Properties predicted by machine learning

| compound | symmetry | theory | reflectivity at 450 nm [%] |
|---|---|---|---|
| orthorhombic ZrCo2CGe | Cmcm | ML-r²SCAN | 48.1 |
| cubic Nb2CrAl | Fm-3m | ML-r²SCAN | 57.8 |
| tetragonal CaCoRuSi2 | P4/nmm | ML-r²SCAN | 45.5 |
| rhombohedral In3Ga3Ba | R-3 | ML-r²SCAN | 70.9 |
| hexagonal LuNb2Al3 | P6/mmm | ML-r²SCAN | 50.3 |
| tetragonal Y15Al3Ge2Pt15 | P4/mmm | ML-r²SCAN | 40.7 |
| orthorhombic La6Y6Pd5Au | Immm | ML-r²SCAN | 48.3 |
| tetragonal Rh2CrSr | I4/mmm | ML-r²SCAN | 51.5 |